Estimates from a network trained on simulations for known or invented materials (not calculations):

We ran ML-r2SCAN+rVV10 on a film of GeS (001) (Pnma) on Ba4Sb2O (001) (I4/mmm) (remark: this method failed a lab check) and found that its W_sep is 0.59 J/m^2.
When a film of KMgF3 (110) (Pm-3m) on ZnGeP2 (101) (I-42d) is calculated with ML-r2SCAN+rVV10 (remark: this method failed a lab check), the W_sep is 0.49 J/m^2.
When a film of BaTiO3 (010) (Amm2) on HfZrO4 (101) (P-1) [baddeleyite (-101)] is calculated with ML-r2SCAN+rVV10 (remark: this method failed a lab check), the W_sep is 1.90 J/m^2.
When a film of MgSiAs2 (100) (I-42d) on BaAu2P4 (011) (Fddd) is calculated with ML-r2SCAN+rVV10 (remark: this method failed a lab check), the W_sep is 1.29 J/m^2.
We ran ML-r2SCAN+rVV10 on C2/m Zn2V2O7(110) on P63mc HgO(10-10) (remark: this method failed a lab check) and found that its W_sep is 0.82 J/m^2.
When a film of AuSn4 (001) (Ccce) on Pd (111) (Fm-3m) is calculated with ML-r2SCAN+rVV10 (remark: this method failed a lab check), the W_sep is 2.90 J/m^2.
We ran ML-r2SCAN+rVV10 on a film of Tm (10-10) (P6_3/mmc) on PbS (111) (Fm-3m) (remark: this method failed a lab check) and found that its W_sep is 2.57 J/m^2.
We ran ML-r2SCAN+rVV10 on a film of YMg (110) (Pm-3m) on ZrO2 (110) (Fm-3m) (remark: this method failed a lab check) and found that its W_sep is 2.06 J/m^2.
We ran ML-r2SCAN+rVV10 on R-3m Sb2Te3(0001) on P63/mcm Sc5Ge3(10-10) (remark: this method failed a lab check) and found that its W_sep is 1.96 J/m^2.
When Pnnm RuP2(001) on P4mm BaTiO3(100) is calculated with ML-r2SCAN+rVV10 (remark: this method failed a lab check), the W_sep is 1.74 J/m^2.
We ran ML-r2SCAN+rVV10 on P4/mmm TiAlN2(001) [rock salt (100)] on Fm-3m Al(100), fit 2 (remark: this method failed a lab check) and found that its W_sep is 1.85 J/m^2.
When a film of MoC (10-10) (P-6m2) on ZnCN2 (110) (I-42d) is calculated with ML-r2SCAN+rVV10 (remark: this method failed a lab check), the W_sep is 0.87 J/m^2.
When a film of Cu2MgSiS4 (010) (Pmn2_1) on C (111) (Fd-3m), lattice match 4 is calculated with ML-r2SCAN+rVV10 (remark: this method failed a lab check), the W_sep is 2.12 J/m^2.
When a film of Sr3BiN (110) (Pm-3m) on ZnTe (100) (F-43m) is calculated with ML-r2SCAN+rVV10 (remark: this method failed a lab check), the W_sep is 1.06 J/m^2.
We ran ML-r2SCAN+rVV10 on a film of CaZrO3 (010) (Pnma) on SnO (001) (P4/nmm) (remark: this method failed a lab check) and found that its W_sep is 0.44 J/m^2.
We ran ML-r2SCAN+rVV10 on a film of NbAs (001) (I4_1md) on SnO (001) (P4/nmm) (remark: this method failed a lab check) and found that its W_sep is 1.86 J/m^2.
We ran ML-r2SCAN+rVV10 on a film of In (101) (I4/mmm) on CaGa4O7 (100) (C2/c) (remark: this method failed a lab check) and found that its W_sep is 1.39 J/m^2.
When a film of Ni2Si (001) (Pnma) on NiTiO3 (10-11) (R-3) is calculated with ML-r2SCAN+rVV10 (remark: this method failed a lab check), the W_sep is 1.83 J/m^2.
We ran ML-r2SCAN+rVV10 on a film of TiAl3 (101) (I4/mmm) on Al5C3N (0001) (P6_3/mmc) (remark: this method failed a lab check) and found that its W_sep is 1.46 J/m^2.
We ran ML-r2SCAN+rVV10 on Pna21 MgSiN2(100) on R-3m Ca2AsI(10-14) (remark: this method failed a lab check) and found that its W_sep is 1.05 J/m^2.
When a film of BaF2 (110) (Fm-3m) on GdScO3 (100) (Pnma) is calculated with ML-r2SCAN+rVV10 (remark: this method failed a lab check), the W_sep is 0.93 J/m^2.
We ran ML-r2SCAN+rVV10 on Fm-3m SrS(100) on Ia-3 Dy2O3(110) (remark: this method failed a lab check) and found that its W_sep is 0.80 J/m^2.
When a film of Sr2Nb5O9 (001) (P4/mmm) on Ag (111) (Fm-3m) is calculated with ML-r2SCAN+rVV10 (remark: this method failed a lab check), the W_sep is 1.17 J/m^2.
When a film of SrTiO3 (110) (Pm-3m) on Ba3V2O8 (01-12) (R-3m) is calculated with ML-r2SCAN+rVV10 (remark: this method failed a lab check), the W_sep is 1.18 J/m^2.
We ran ML-r2SCAN+rVV10 on Fm-3m Pt(111) on R-3m TlBiS2(10-14), fit 2 (remark: this method failed a lab check) and found that its W_sep is 1.75 J/m^2.
When Fm-3m K2Te(111) on P41212 TeO2(101) is calculated with ML-r2SCAN+rVV10 (remark: this method failed a lab check), the W_sep is 0.55 J/m^2.
When a film of CdCN2 (01-12) (R-3m) on YbPd (110) (Pm-3m) is calculated with ML-r2SCAN+rVV10 (remark: this method failed a lab check), the W_sep is 1.61 J/m^2.
We ran ML-r2SCAN+rVV10 on a film of B13C2 (0001) (R-3m) on InGaN2 (010) (Pmc2_1) [wurtzite (10-10)] (remark: this method failed a lab check) and found that its W_sep is 3.43 J/m^2.
When Pm-3m YZn(111) on Fm-3m La(111) is calculated with ML-r2SCAN+rVV10 (remark: this method failed a lab check), the W_sep is 2.22 J/m^2.
When a film of AlP (110) (F-43m) on TaSi2 (0001) (P6_422), lattice match 2 is calculated with ML-r2SCAN+rVV10 (remark: this method failed a lab check), the W_sep is 1.92 J/m^2.
When a film of Ga2AsP (112) (P-4m2) [zincblende (110)] on GaSb (100) (F-43m) is calculated with ML-r2SCAN+rVV10 (remark: this method failed a lab check), the W_sep is 0.79 J/m^2.
When a film of Nb3Sn (111) (Pm-3n) on ZrS2 (0001) (P-3m1) is calculated with ML-r2SCAN+rVV10 (remark: this method failed a lab check), the W_sep is 2.14 J/m^2.